ML-r²SCAN with HSE06 band edges predicts that CdZnTe<sub>2</sub>(001) with a ZrIr<sub>2</sub> overlayer (remark: this method failed a lab check) has an electron barrier of 0.8 eV.
ML-r²SCAN with HSE06 band edges predicts that ZnO(10-10) with a ScNi<sub>2</sub> overlayer (remark: this method failed a lab check) has an electron barrier of -0.3 eV.
ML-r²SCAN with HSE06 band edges gives Cd<sub>2</sub>SeTe(001) with a PdCu<sub>3</sub> overlayer (remark: this method failed a lab check) an electron barrier of 0.1 eV.
ML-r²SCAN with HSE06 band edges gives Ga<sub>2</sub>AsP(110) with a VPt<sub>3</sub> overlayer (remark: this method failed a lab check) an electron barrier of 1.1 eV.
ML-r²SCAN with HSE06 band edges gives 4H-SiC(0001) with a MoIr overlayer (remark: this method failed a lab check) an electron barrier of 1.6 eV.
ML-r²SCAN with HSE06 band edges gives TiNiGa on Si(001) (remark: this method failed a lab check) an electron barrier of 0.4 eV.
ML-r²SCAN with HSE06 band edges gives Si(111) with a BaSi<sub>6</sub> overlayer, with Al segregation (remark: this method failed a lab check) an electron barrier of 0.7 eV.
ML-r²SCAN with HSE06 band edges predicts that AlGaN<sub>2</sub>(000-1) with a Hf<sub>5</sub>Si<sub>3</sub> overlayer (remark: this method failed a lab check) has an electron barrier of 1.6 eV.